triclinic PuBr3 [P-1] was studied in ML-r2SCAN+U+rVV10, where its Debye temperature θD from the average phonon frequency equals 194 K.